Estimates, from a fitted model

compound | ML-estimated bulk modulus [GPa]
Lu2Sn2As2WO13: 120
SrMnS3: 53
MnClF: 48.3
Li4MnSb0.97Y0.03O6: 103
Sc(SAg)3: 64
Au0.1Pd0.9Te2: 63
Na2Sr5S8 (#139): 43.4
V2Pd3S8: 19.6